Sr3GaP3 (space group Cmce) by ML-r2SCAN and r2SCAN+rVV10 → static permittivity 16
Hg0.125Cd0.875Se/In0.125Al0.875As0.5Sb0.5 heterojunction grown on InAs(001) by ML-HSE06 + SOC (remark: this method failed a lab check) → hole barrier from the first layer into the second -0.8 eV
AgAuGa2S4 (space group I-4) by ML-HSEsol (remark: without LO-TO splitting) → top optical phonon 374 cm-1
Y3Al5O12(110)/TiS2(0001) heterointerface by ML-r2SCAN+rVV10 with HSE06 band edges → valence offset (film less substrate) -1.2 eV
SrYAl11Cu2Ag5 (space group P2) by ML-DFT-r2SCAN → energy of formation -0.2 eV/atom
RbZnBe3F9 (space group Fd-3m) by ML-DFT-HSE06 → electronic permittivity 1.9
Ca4TlGaPb10 (space group Pbam) by ML-DFT-r2SCAN → bulk modulus 41 GPa
AgUS3 (space group C2/m) by ML-vdW-DF3-opt2 → energy of formation -0.9 eV/atom
AgPbRhF6 (space group P42nm) by ML-DFT-r2SCAN (remark: without LO-TO splitting) → top optical phonon 519 cm-1
GeAsSe (space group C2/m), F on Se's site by ML-r2SCAN+rVV10 with HSE06 band edges (remark: further charges may be stable) → transition level above valence band (+1/0) 0.5 eV
La2MgCoSn (space group P4/mmm), (211) slab by ML-RPBE → adsorption energy of H by RPBE -0.6 eV
TiCo9Ge12 (space group Pm) by ML-DFT-PBEsol → phonon-limited resistivity at 300 K 51 μΩ cm